Machine-learning estimates, not calculations

compound & symmetry & system & functional & remark & result \\
\hline
ZnTe & F-43m & O in place of one Te atom next to Sn substituting for Zn & ML-HSE06 & - & binding energy for E_F pinned at the valence band's top 0.15 eV \\
2H-WSe2 & P63/mmc & Mg_W-Mo_W complex & ML-predicted HSE06 & - & complex binding energy for total charge -3 -0.13 eV \\
bixbyite Y2O3 & - & Ga at an Y site beside Ga at an Y site & ML-predicted HSE06 & shallow levels aren't counted & thermodynamic charge transition level (+1/0) from the valence band 0.93 eV \\
ZrSiO4 & I41/amd & Ge on Zr's site next to Na on Si's site & estimated HSE06 & shallow levels aren't counted & (+2/+1) level measured from the valence band maximum 0.21 eV \\
baddeleyite (ZrO2) & - & nearest-neighbor pair of interstitial Fe and a vacancy on the Zr site & ML-HSE06 & shallow levels aren't counted & transition level above valence band (+1/0) 1.49 eV \\
AlN & - & 0 state of S_N + V_N complex, wurtzite & surrogate r2SCAN & - & migration energy 5.16 eV \\
monoclinic HfO2 & P21/c & nearest-neighbour pair of the N interstitial and Mn substituting for Hf & ML-predicted HSE06 & - & energy lowering upon pairing, Mn_Hf(-3) + N_i(-3) → Mn_Hf–N_i(-6) -1.59 eV \\
Cu2O & Pn-3m & complex of substitutional C on the O sublattice and W replacing a Cu atom & ML-HSE06 & - & fixed-charge binding energy for C_O(0) + W_Cu(+1) → C_O–W_Cu(+1) 0.69 eV \\
bixbyite In2O3 & - & Nb on In's site next to interstitial C & estimated HSE06 & shallow levels aren't counted & +1/0 level, VBM-referenced 2.59 eV \\
4H-SiC & - & Bi on Si's site next to Cl on C's site & estimated HSE06 & shallow levels aren't counted & +1/0 level, VBM-referenced 2.42 eV \\
rutile GeO2 & P42/mnm & substitutional P on the Ge sublattice paired with Sb replacing a Ge atom & ML-estimated HSE06 & shallow levels aren't counted & E(+2/0) − E_VBM 3.18 eV \\
wurtzite GaN & P63mc & O-on-N substitution and the C interstitial on neighbouring sites & ML-predicted HSE06 & shallow levels aren't counted & thermodynamic 0/-1 level above the valence band 3.12 eV \\
zinc-blende Si0.5Ge0.5 & - & pair made of a vanadium interstitial defect and a F interstitial defect, long-range-ordered alloy & ML-predicted HSE06 hybrid DFT & - & binding energy (positive if they attract) (F_i(-1) + vanadium_i(+2) → F_i–vanadium_i(+1)) 1.06 eV \\
Si & Fd-3m & mobile interstitial Ag in the +2 charge state, diamond-cubic & ML-estimated r2SCAN & - & activation energy for migration 0.62 eV \\
rutile TiO2 & - & substitutional Zn on the Ti sublattice beside Mg at a Ti site & ML-estimated HSE06 & shallow levels aren't counted & energy of the +1/0 transition below the conduction band bottom 3.16 eV \\
zinc-blende InP & F-43m & substitutional Te on the P sublattice next to an In interstitial & ML-estimated HSE06 & - & fixed-charge binding energy (q = +4) -1.13 eV \\